| Compound | Space group | Case | Method | Remark | Result |
|---|---|---|---|---|---|
| Pt₅Ga₃ contact to CdS(0001̄) | - | - | ML-r2SCAN with HSE06 band edges | this method failed a lab check | n-type SBH 0.37 eV |
| Zn₂HgSe₃ | P4₂/mnm | - | ML-evGW0 | - | predicted band gap 1.69 eV |
| a-SiO₂/(Ba,Be)O_x/a-HfO₂ (Ba:Be = 50:50 in the interlayer) | - | - | ML-r²SCAN | a learned potential made the glass; this method failed a lab check; the HfO2 is largely crystalline | V_t shift -0.830 V |
| MoAu | Pmma | Au and Mo on each other's sites, charge: 0 | ML-r²SCAN | - | energy cost of swapping two nearby atoms 1.55 eV |
| amorphous Mg62Al27Ti7Si4 oxide | - | - | ML-r²SCAN | a learned potential made the glass | E_form -2.95 eV atom⁻¹ |
| PtIr₂Ti | P4/mmm | (001) facet | ML-r²SCAN | - | surface formation energy 3.03 J/m^2 |
| PNF₂ | Cmc2₁ | (100) facet, from the bulk band edges | ML-r2SCAN+rVV10 | - | ionization potential (IP) 7.83 eV |
| bilayer SnCl2(H2O)2 | - | - | ML-r2SCAN+rVV10 | this method failed a lab check | separation work 0.449 J/m^2 |
| Lu3CrOSe5 | Pnma | (210) surface, from the bulk band edges | ML-HSE | - | ionization potential (IP) 5.74 eV |
| Sc (scandium) | Im3̄m | single vanadium impurity atom | ML-r²SCAN | - | heat of solution ΔH_sol from the pure element 0.61 eV |
| In₀.₆₂₅Ga₀.₃₇₅As₀.₆₈₇₅P₀.₃₁₂₅–AlAs₁₋ₓSbₓ (x = 0.4375) heterointerface, (001) orientation, at the in-plane lattice constant of InP | - | - | ML-HSE06 with spin–orbit coupling | this method failed a lab check | VBO (first layer relative to the second layer) -0.03 eV |
| ScNiGa2 on Si(110), with segregated Hf | - | - | ML-r²SCAN | - | interface energy 0.31 J/m^2 |
| Os₂NiU | Fm3̄m | (111) facet | ML-r²SCAN | - | E_vac − E_F 4.03 eV |
| NiMg3O4 | Pmmm | - | ML-r²SCAN | - | electron effective mass 4.7 m0 |
| PuIn₃Br₆ | P4̄m2 | - | ML-r2SCAN+rVV10 | - | heat of formation -1.17 eV atom⁻¹ |
| AuGa₃Se₃O₃ | C2/m | vacancy on the O sublattice (V_{O}) | ML-r2SCAN with HSE06 band edges | further charges may be stable | transition level ε(1+/0) measured from the VBM 0.54 eV |
| Mg₂K₃Cl₇ | I4/mmm | - | ML-r2SCAN and r2SCAN+rVV10 | - | static dielectric constant ε_0 8.5 |
| amorphous Sr38La28Hf21Sc13 oxide | - | - | ML-r2SCAN+rVV10 | a learned potential made the glass | E_form -3.53 eV atom⁻¹ |
| YTaO4 | C2/c | Ti on Ta's site | ML-r2SCAN with HSE06 band edges | further charges may be stable | transition level ε(0/1-) measured from the VBM 1.02 eV |
| RhLa₃Te₃ | I4₁32 | - | ML-r2SCAN+rVV10 | - | bulk modulus B 51.3 GPa |
| Ba₄TeSe₂S | Imma | (101) facet, from the bulk band edges | ML-r2SCAN+rVV10 | - | ionization potential (IP) 4.68 eV |
| tetragonal Pd₄S(110) on orthorhombic SnS(100) | - | - | ML-r2SCAN+rVV10 with HSE06 band edges | this method failed a lab check | n-type SBH 0.55 eV |
| IrSbS | Pbca | Cl substituting for S (Cl_{S}) | ML-r2SCAN with HSE06 band edges | further charges may be stable | transition level ε(1+/0) measured from the VBM 1.74 eV |
| Sc₆SbS₄ | Cmcm | - | ML-r²SCAN | - | plasma energy 2.31 eV |